Predictions of a model fitted to DFT for possibly hypothetical materials (not calculations)

Crystal & Symmetry & System & Theory & Remark & Result \\
\hline
ScPO$_{4}$(100) (I4$_{1}$/amd)/OsP$_{2}$(001) (Pnnm) interface & - & - & ML-r2SCAN+rVV10 with HSE06 band edges & - & VBO (film relative to the substrate) -3.85 eV \\
(Sm,Ti)O$_{x}$-inserted amorphous SiO$_{2}$/HfO$_{2}$ (inserted cations: 75% Sm, 25% Ti) & - & - & ML-r2SCAN & a learned potential made the glass; this method failed a lab check; the HfO2 is largely crystalline & threshold-voltage change (ΔV$_{TH}$) -0.363 V \\
ZnIn$_{2}$GeN$_{4}$ & No. 121 & Ag interstitial & an ML model of the study of a defect (r2SCAN, against HSE06's band edges) & further charges may be stable & energy of formation of the defect with the Fermi energy at the gap centre, in the growth limit that favours it 3.72 eV \\
Ca$_{2}$SrFe$_{6}$Pt$_{3}$ & No. 166 & - & ML-r2SCAN & - & enthalpy of formation -0.26 eV/atom \\
Pt$_{2}$VGa & No. 139 & - & ML-r2SCAN & - & enthalpy of formation -0.64 eV/atom \\
LaMg(100) (Pm$\bar{3}$m)/Ge$_{2}$As$_{2}$Te$_{5}$(0001) (P$\bar{3}$m1) interface & - & - & ML-r2SCAN+rVV10 with HSE06 band edges & this method failed a lab check & electron Schottky barrier 0.11 eV \\
ordered Ba$_{1.5}$Ca$_{4.5}$H$_{8}$S & No. 148 & Ba vacancy (v$_{Ba}$) diffusion, path: the easiest & ML-r2SCAN+rVV10 on a learned potential's paths & - & migration barrier 1.44 eV \\
P6222 NbGe2(10-10) on F-43m GaAs(110) & - & - & ML-r2SCAN+rVV10 with HSE06 band edges & this method failed a lab check & electron Schottky barrier 0.81 eV \\
As$_{34}$Ge$_{38}$Ta$_{28}$ glass & - & - & ML-r2SCAN+rVV10 & a learned potential made the glass & gravimetric density 8.47 g/cc \\
HgBe2Se3 & Fdd2 & (010) surface, from the bulk band edges & ML-r2SCAN+rVV10 & - & valence band maximum below the vacuum level 5.88 eV \\
(11$\bar{2}$1) Y$_{27}$GeB$_{53}$ surface & No. 187 & - & ML-r2SCAN & - & surface energy per unit area 1.96 J m-2 \\
(111) Ti$_{3}$Os surface & No. 223 & - & ML-r2SCAN & - & E$_{vac}$ − E$_{F}$ 3.45 eV \\
Ge$_{22}$Te$_{78}$ glass & - & - & an ML model of a learned potential & - & specific mass 5.37 g/cc \\
Mg$_{8}$InAl$_{6}$ & No. 147 & - & ML-r2SCAN & - & enthalpy of formation 0.03 eV/atom \\
AgMg(110)/LaGaO$_{3}$(010) (orthorhombic perovskite structure) & - & - & ML-r2SCAN+rVV10 & this method failed a lab check & work of separation W$_{sep}$ 2.26 J m-2 \\
Si$_{0.65}$Ca$_{0.24}$Al$_{0.11}$O$_{0.525}$N$_{0.787}$ glass & - & - & ML-r2SCAN & a learned potential made the glass & static k value 9.7 \\